Machine-learning estimates, not calculations

ML-r²SCAN+rVV10 run on ZrN (100)/TaC (100) finished: work of separation = 3.49 J/m²
ML-r²SCAN+rVV10 run on MgAl2O4 (110)/CaZrO3 (100) finished: work of separation = 2.79 J/m²
ML-r²SCAN+rVV10 run on PtP2 (100)/SrBi2Ta2O9 (100) finished: work of separation = 1.97 J/m²
ML-r²SCAN+rVV10 run on YbIn (111)/SrSn (010) finished: work of separation = 1.18 J/m²
ML-r²SCAN+rVV10 run on P6/mmm TaB2(10-11) on Fm-3m RbI(110) (remark: this method failed a lab check: work of separation) finished: work of separation = 0.46 J/m²
ML-r²SCAN+rVV10 run on Cmcm Pd3S(110) on Fd-3m Bi2Sn2O7(110) (remark: this method failed a lab check: work of separation) finished: work of separation = 0.78 J/m²
ML-r²SCAN+rVV10 run on I41md NbP(101) on Pm-3m BaSnO3(110) (remark: this method failed a lab check: work of separation) finished: work of separation = 2.58 J/m²
ML-r²SCAN+rVV10 run on YNi2 (111)/Nb (110) finished: work of separation = 3.22 J/m²
ML-r²SCAN+rVV10 run on YbHg (100)/NbP (103) finished: work of separation = 2.59 J/m²
ML-r²SCAN+rVV10 run on Pmmn Ag3Sn(100) on Cmcm Pd3Te2(021) finished: work of separation = 1.64 J/m²
ML-r²SCAN+rVV10 run on FeNi (001)/Ti2O3 (01-12) finished: work of separation = 2.48 J/m²
ML-r²SCAN+rVV10 run on V2O5 (001) covered by W (110) (remark: this method failed a lab check: a work of adhesion's change between two substrates) finished: work of separation = 2.24 J/m²
ML-r²SCAN+rVV10 run on Ni(001) on NiSi(210) (MnP structure) (remark: this method has passed no lab check, and failed one on pairs that react) finished: work of separation = 4.16 J/m²
ML-r²SCAN+rVV10 run on Ta5B6 (010)/cubic GeTe (100) (remark: this method failed a lab check: work of separation) finished: work of separation = 1.74 J/m²
ML-r²SCAN+rVV10 run on YH2 (110)/Ba3MgNb2O9 (11-20) (remark: this method failed a lab check: work of separation) finished: work of separation = 1.54 J/m²
ML-r²SCAN+rVV10 run on I4/m Hf5Te4(110) on Cmce Ga(100) finished: work of separation = 1.16 J/m²
ML-r²SCAN+rVV10 run on R-3m PtCoO2(0001) on R-3 ZnSnF6(01-12) (remark: this method failed a lab check: work of separation) finished: work of separation = 1.65 J/m²
ML-r²SCAN+rVV10 run on NiSi3P4 (100)/Ba4As2O (001) finished: work of separation = 1.08 J/m²
ML-r²SCAN+rVV10 run on BeO (0001)B/Si2N2O (100) finished: work of separation = 4.08 J/m²
ML-r²SCAN+rVV10 run on LaMg (110)/MgSiAs2 (100) (remark: this method failed a lab check: work of separation) finished: work of separation = 2.24 J/m²
ML-r²SCAN+rVV10 run on Pt (100)/Ni3Sn4 (100) finished: work of separation = 3.84 J/m²
ML-r²SCAN+rVV10 run on YZn (100)/Pt (100) finished: work of separation = 5.24 J/m²
ML-r²SCAN+rVV10 run on Cd (10-10)/TiAl3 (112) finished: work of separation = 1.81 J/m²
ML-r²SCAN+rVV10 run on hexagonal Co (10-10)/GaO2H (100) (remark: this method failed a lab check: work of separation) finished: work of separation = 0.77 J/m²